Estimates, from a fitted model

Columns: ML-estimated band gap energy [eV]; ML-estimated Debye temperature [kelvins]; ML-estimated average atomic volume [Å³]; ML-estimated highest phonon frequency ω_max [wavenumbers]; ML-estimated Young's modulus [GPa]
CsSnI$_{0.04}$Br$_{1.96}$Cl: 2.00 140 37.4 130 22.8
AgAl$_3$As$_2$Se$_2$: 2.14 290 23.2 410 72
Cs$_3$Ta$_9$(TeO$_8$)$_4$: 3.73 320 15.44 950 129
Cs2SnBr5.7Cl0.3: 3.03 120 35.5 230 14.7
EuSe0.15S0.85: 1.71 260 27.1 210 85
Cu$_{0.18}$HfS$_{0.02}$Se$_{1.98}$: 0.82 210 23.6 260 73
FeSn$_2$(CAs)$_6$: 1.52 260 18.74 1100 56
ScFeSeO (P4/nmm): 1.38 300 15.97 550 99
Mo$_2$AuSe$_3$: 0.68 210 19.67 290 86
Cu$_2$SiO$_4$: 2.60 480 10.56 950 143
Sr6P7FeC2: 1.07 290 24.4 940 64
K$_4$Zn$_{0.99}$Be$_{0.01}$P$_2$: 1.62 210 34.6 440 21.2
Co$_{0.96}$Ni$_{0.04}$I$_2$: 3.16 130 30.8 230 22.7
Cs$_2$Sn(AsS$_3$)$_2$: 2.05 180 28.9 390 26.5
Ir$_2$Si$_3$Se$_3$: 1.10 340 18.31 460 193
Ag$_6$P$_{0.99}$Nb$_{0.01}$S$_5$Cl: 2.09 160 20.9 520 29.2
Zn$_2$Ga$_2$Se$_5$: 2.34 240 23.4 290 63
La$_2$HfV$_2$CuO$_{11}$: 2.31 380 13.59 930 114
MgNaS: 2.38 370 20.7 330 52
Cs1.9Rb0.1KNdCl6: 6.33 160 35.7 270 21.9
Cs$_2$TeO$_{0.2}$Cl$_{5.8}$: 2.74 140 31.6 370 16.5
BaV4O8: 0.71 480 11.49 800 149
K(NiO)2: 1.29 320 14.24 600 76
ZnGeAg$_2$S$_4$: 2.54 250 21.4 390 56
GaBi$_{0.98}$B$_{0.02}$TeO$_6$: 3.51 400 12.68 750 162
AgB3Te5: 1.64 200 23.3 650 56
Al$_{0.76}$In$_{0.24}$N: 4.03 700 11.48 780 261
Cr2As4Pb3O16: 2.61 310 13.75 940 80
Zn$_{0.95}$Hg$_{0.05}$Se: 2.28 260 22.9 220 73
CuPPtS$_2$: 1.02 310 16.90 530 120
BrCr$_2$O$_{12}$Pb$_5$Sb: 2.30 220 16.28 900 54
Ba$_3$Ti$_3$GaSe$_4$Cl$_{13}$: 1.88 200 27.0 420 32.0